Source of all values: a machine-learned model estimating the named method's output, not calculations or measurements. Some random noise has been added.

With ML-hybrid DFT (HSE06), the interstitial detachment energy (cost of moving the added interstitial far from the cluster, all species neutral) for the Zn2V cluster in diamond-cubic Ge (Fd-3m) with a single cobalt interstitial attached is 2.4 eV.
The ML-hybrid DFT (HSE06) prediction for the association energy (neutral defects, energy released on pairing) of the complex formed by an interstitial Fe atom and an interstitial Sc atom in diamond cubic Si is 1.2 eV.
Q: What is the ML-hybrid DFT (HSE06) binding energy E_b (neutral defects, isolated defects minus complex) for the Cd_Si–H_Ge pair in zinc-blende SiGe (ordered mixed crystal)? A: 1.7 eV.
[ML-hybrid DFT (HSE06)] The binding energy of the complex (neutral defects, > 0 is attractive) for the tin-zinc pair (Sn_Si–Zn_Si) in diamond cubic Si (Fd-3m) is 0.3 eV.
Entry for interstitial Ta next to interstitial W in diamond-cubic Ge (Fd-3m): ML-hybrid DFT (HSE06) complex binding energy for neutral pair from neutral constituents (energy released on pairing) = 1.2 eV.
